Rough figures, taken from calculations and perturbed at random.

Checked the approximate r2SCAN+rVV10 with HSE06 band edges valence offset (film less substrate) for Fm-3m CeO2(111) on P41212 TeO2(110) and got about -0.94 eV.
Method: approximate HSE06 + spin-orbit coupling; property: hole barrier from the first layer into the second; structure: Zn0.375Cd0.625Se/Hg0.25Zn0.75S0.0625Se0.9375 on InP(001); value: -0.31 eV.
According to approximate r2SCAN, the segregation energy (from the interior of Al0.25Ga0.75N) for B in place of Al or Ga at the interface of Al0.25Ga0.75N on GaN(0001) (2.85×10¹⁴ per cm²) equals 0.08 eV.
Method: approximate HSE06; property: binding energy (positive if they attract) (Fermi level at the valence band's top); structure: a Sn–Sn defect pair (Sn_In–Sn_Ga) in monoclinic IGZO (P2/m, ordered alloy structure); value: about -0.65 eV.
For the solute-vacancy binding energy (positive if they attract) for In migration by the vacancy mechanism in Ta (Im-3m, bcc, on Ta's site, paired with a vacancy of Ta), the approximate r2SCAN value is 0.19 eV.
Using approximate r2SCAN, we find that the vacancy formation energy for vacancy-mediated Ga diffusion on the Mo sublattice in molybdenum is about 2.8 eV.
